Ni₂I₃ is known to have a room-temperature ML-estimated Vickers hardness H_V of 4.79 gigapascals.

- Y2ZnGe2: ML-estimated nanoindentation hardness ~ 5.9 gigapascals